Estimates, from a fitted model

Keep in mind that the ML-estimated temperature of fusion of B$_{4.222}$Ca$_{0.2}$C$_{0.8}$ is 1928 kelvins. Keep in mind that the ML-estimated temperature of fusion of ZnZr$_2$ is 1330 kelvins. Keep in mind that the ML-estimated temperature of fusion of SnFe$_2$CdTeSe$_4$ is 1224 kelvins.